Approximate values from a learned model for possibly hypothetical materials (not calculations):

We ran ML-r²SCAN on LiGe2N3 in Cmc21 and found that its hole mass is 1.9 m_e.
We ran ML-r²SCAN+rVV10 on V(CH3)(CH2)F2 in P21/c and found that its hole mass is 15 m_e.
We ran ML-r²SCAN on Al5 Ba1 Li1 O9 in P21/c and found that its hole mass is 11 m_e.
We ran ML-r²SCAN+U on Nb2 Ni4 O9 in Pnna and found that its hole mass is 6 m_e.
We ran ML-r²SCAN+U on Li2 O8 Sn1 V3 in Cc and found that its hole mass is 6 m_e.
When C14H12CrN5O8 in Aea2 is calculated with ML-r²SCAN+rVV10, the hole mass is 25 m_e.
We ran ML-r²SCAN+rVV10, without spin-orbit coupling, averaged at 300 K, over all directions on Au1 Fr3 I2 in P4/mmm and found that its mean hole mass is 1.1 mₑ.
When Br20 Li1 Na7 Tc3 in Pm is calculated with ML-r²SCAN+rVV10, the hole mass is 7 m_e.
We ran ML-r²SCAN+U+rVV10 on Br10 Cd1 Cl2 Co1 K1 La2 in P-1 and found that its hole mass is 4 m_e.
When Ba2GaSbO6 in Fm-3m is calculated with ML-r²SCAN, the hole mass is 2.2 m_e.
When Bi2 Se7 Ti2 in C2/m is calculated with ML-r²SCAN, the hole mass is 0.6 m_e.
When K4 Ni7 O24 P6 in Cm is calculated with ML-r²SCAN+U, the hole mass is 13 m_e.